Estimates for ideal, clean interfaces

{"compound": "NbC(100) (Fm-3m)/InTe(100) (Fm-3m) stack", "method": "ML-r²SCAN+rVV10", "work of separation [J/m²]": 1.11}
{"compound": "RuAl(100) (Pm-3m)/Ba2ZnO3(001) (C2/c) stack", "method": "ML-r²SCAN+rVV10", "remark": "this method failed a lab check: work of separation", "work of separation [J/m²]": 1.67}
{"compound": "RhTe(10-11) (P63/mmc)/ScSe(100) (Fm-3m) stack", "method": "ML-r²SCAN+rVV10", "work of separation [J/m²]": 1.83}
{"compound": "TiSe2(0001) (P-3m1)/MgAu(110) (Pm-3m) stack", "method": "ML-r²SCAN+rVV10", "work of separation [J/m²]": 1.01}
{"compound": "P63/mmc RhTe(10-10) on R-3m Sb(01-15)", "method": "ML-r²SCAN+rVV10", "work of separation [J/m²]": 0.7}
{"compound": "P63/mmc Zr(10-11) on P21/m TiS3(10-1)", "method": "ML-r²SCAN+rVV10", "remark": "this method failed a lab check: work of separation", "work of separation [J/m²]": 4.74}
{"compound": "Fd-3m LuIr2(100) on I-42d CaGeN2(001)", "method": "ML-r²SCAN+rVV10", "remark": "this method failed a lab check: work of separation", "work of separation [J/m²]": 3.18}
{"compound": "SrSn2As2(0001) (R-3m)/MoP2(021) (Cmc21) stack", "method": "ML-r²SCAN+rVV10", "work of separation [J/m²]": 1.02}